## Na2AlBS4 (space group I-4)
ML-DFT-r2SCAN results
r2SCAN-BTE orientationally averaged lattice thermal conductivity at room temperature in the isotopically pure limit: 1.68 W/mK

## amorphous Hf71B14P11La4 oxide
ML-r2SCAN+rVV10 results
remark: a learned potential made the glass
elastic modulus (E): 116 GPa

## AlTa (space group P4/mmm, #123)
ML-revTPSS results
estimated VBM–CBM gap: 0.00 eV

## V3TlBa3Rb2S12 (space group P6_3/m, #176)
ML-r2SCAN+rVV10 results
shear modulus μ: 12.5 GPa

## amorphous tin tantalum yttrium oxide (Ta/(Sn+Ta+Y) = 0.34, Y/(Sn+Ta+Y) = 0.32)
ML-DFT-r2SCAN results
remark: a learned potential made the glass
static dielectric constant: 17.4

## Ag(001)–LaPO4(001) interface
ML-r2SCAN+rVV10 results
remark: this method failed a lab check
ideal work of separation (W_sep): 0.60 J m-2

## YSc16Si16Pd7 (space group P3m1, #156)
ML-DFT-r2SCAN results
ΔEf: -0.93 eV atom⁻¹

## ZnSe/InGaAs (87.5% In) heterojunction on a (001) Zn0.375Mg0.625S substrate
ML-HSE06+SOC results
remark: this method failed a lab check
valence band offset (ZnSe relative to In0.875Ga0.125As): -1.22 eV

## V5Ta2C3 (space group R-3m), (01-12) surface
ML-DFT-PBEsol results
surface energy γ: 2.87 J m-2

## Mo5Si3(110) on a Ti6O(0001) substrate
ML-r2SCAN+rVV10 results
remark: this method failed a lab check
separation work: 4.89 J m-2

## amorphous Zr0.8Al0.2O0.76N0.76 on 4H-SiC
ML-r2SCAN with hybrid band edges results
remark: a learned potential made the glass; this method failed a lab check
conduction-band offset ΔEc (barrier for electrons): -0.40 eV

## Ge2MoO4(SO4) (space group I-4), (100) surface
ML-r2SCAN+rVV10 results
surface energy γ: 0.43 J m-2

## In4HgTe3(111) (space group P2/c, #13)
ML-DFT-r2SCAN results
work function φ: 4.29 eV

## Zn2Ba2As2S (space group R-3m, #166), neutral S vacancy (V_S), sulfur chemical potential at its upper limit
ML-r2SCAN+rVV10 results
energy of formation: 4.90 eV

## HfSb on top of amorphous HfO2, interfacial oxygen 2 nm⁻²
ML-DFT-r2SCAN results
remark: a learned potential made the glass; this method failed a lab check
metal gate effective work function: 3.70 eV

## HfNi2Si2/β-Ga2O3(100) contact
ML-r2SCAN with HSE06 band edges results
remark: this method failed a lab check
Schottky barrier to the conduction band: 0.12 eV

## amorphous Al68Hf25Nb7 oxide
ML-r2SCAN+rVV10 results
remark: a learned potential made the glass
density (d): 5.28 g cm⁻³

## Tb2GeSiCl2 (space group Amm2, #38)
ML-DFT-r2SCAN results
intrinsic resistivity at 300 K: 41.1 μΩ cm

## CoCl3 (space group R-3)
ML-PBEsol+U results
ε∞: 5.59

## PuGa3 (space group P63/mmc), (21-30) surface
ML-DFT-r2SCAN results
work function φ: 3.93 eV

## amorphous Sn73Hf27 oxide
ML-DFT-r2SCAN results
remark: a learned potential made the glass
static dielectric constant: 15.6

## ScCaAs (space group P4/nmm, #129)
ML-DFT-r2SCAN results
shear modulus μ: 38.9 GPa

## MgLi2Na2B4 (space group P-3m1, #164)
ML-r2SCAN+rVV10 results
bulk modulus B: 35.4 GPa

## MgPdF6(01-12) with a CuRhO2(01-12) overlayer
ML-r2SCAN+rVV10 with HSE06 band edges results
valence band offset (CuRhO2 relative to MgPdF6): 2.41 eV